Estimates, from a fitted model

Columns: ML-estimated C11 [GPa]; ML-estimated formation enthalpy [eV per atom]; ML-estimated thermal conductivity λ [W/m·K]; ML-estimated bulk modulus [GPa]; ML-estimated melting point [K]
GaCu₃ | 154, -0.13, 126, 129, 1128
Co₀.₃Zn₀.₇ | 188, -0.12, 35.1, 121, 1043
LuSiAl | 186, -0.61, 27.5, 94, 1750
Sr₃GeO₅ | 112, -2.9, 2.19, 74, 2109
Ga₀.₂La₁.₈S₂.₉₄₉ | 111, -2.3, 1.39, 74, 1798
Cs₀.₈K₀.₂Br [Pm-3m, no. 221] | 33.5, -2.1, 0.70, 15.8, 878
Tm₂FeGe₂Ru₄ | 272, -0.57, 5.9, 177, 1725
RbBaF3 | 71, -3.6, 1.89, 38.0, 1299
Fe₀.₆₈Ni₃.₃₂ | 248, -0.08, 106, 184, 1614
TbFe₂B₂C | 318, -0.46, 16.0, 174, 1924
TaSb [I41md] | 235, -0.26, 9.2, 147, 2061
Cr3Si0.8Ni0.2 | 327, -0.24, 6.7, 172, 1748
Ni1.881Sn0.099V0.97In1.05 | 183, -0.15, 6.5, 152, 1460
Sb0.95Bi0.05 | 89, -0.04, 12.2, 40.4, 783
PrSeF | 158, -3.2, 2.62, 93, 1867
ZrCoAl | 208, -0.55, 10.9, 137, 1678
Zr1.46V1.54 | 134, -0.05, 14.8, 110, 1662
Tb₂Ti₁.₉Dy₀.₁O₇ | 340, -3.7, 1.95, 200, 2115
LuIO₄ | 146, -1.9, 1.67, 83, 1370
Ho₂Ni₀.₉₆Co₀.₀₄Al₄Ge₂ | 154, -0.70, 18.8, 94, 1442
B0.9Cu0.1Cl3 | 15.9, -1.1, 1.82, 8.8, 313
NaLiSeO₄ | 67, -1.6, 1.98, 38.0, 880
Ga₃Si | 98, -0.05, 35.7, 65, 503
Na2OsSn3.75Ge0.25 | 84, -0.18, 3.31, 52, 940